Values estimated by a neural network for real and hypothetical materials (not simulated directly)

ML-r2SCAN+rVV10 with HSE06 band edges run on film of Ag₂BaGeS₄(100) on ScNbO₄(010) finished: valence band discontinuity ΔE_v (positive if higher in the film) = 2.97 eV
ML-r2SCAN run on SmMn6Ge2B2 [Imm2], (100) surface finished: specific surface energy = 1.71 J m-2
ML-r2SCAN run on amorphous Mg44As28La28 oxide (remark: a learned potential made the glass) finished: ΔE_form = -2.88 eV per atom
ML-r2SCAN run on ScNi₂Ga/ZnO(101̄0) finished: interface energy = -2.12 J m-2
ML-r2SCAN run on hexagonal diberyllium carbide(112̄1) surface [P6̄m2], from the bulk band edges finished: ionization potential (IP) = 4.05 eV
ML-r2SCAN+rVV10 run on rhombohedral Sn₄As₃ [R3̄m] finished: shear elastic modulus = 35.6 GPa
ML-r2SCAN+rVV10 with HSE06 band edges run on film of Ca₃VN₃(010) on CaPdF₆(011̄2) finished: valence band discontinuity ΔE_v (positive if higher in the film) = 2.83 eV
ML-r2SCAN+rVV10 run on Ga5As4P [P2/m] (remark: without LO-TO splitting) finished: highest-frequency Γ mode without LO–TO splitting = 344 cm^-1
ML-r2SCAN+rVV10 with HSE06 band edges run on film of cubic C(110) on SrCuAs(101̄0) finished: valence band discontinuity ΔE_v (positive if higher in the film) = -1.64 eV
ML-r2SCAN+rVV10 run on HfB₂(101̄1)/GaSb(110) junction (remark: this method failed a lab check) finished: W_sep = 1.61 J m-2
ML-r2SCAN+U run on tetragonal Sr₂MnRuO₆ [I4/m] finished: estimated electronic band gap = 0.00 eV
ML-r2SCAN run on Ba5Mg8O24(O2)2 [P-1], (1-10) surface finished: ionization potential (IP) = 4.40 eV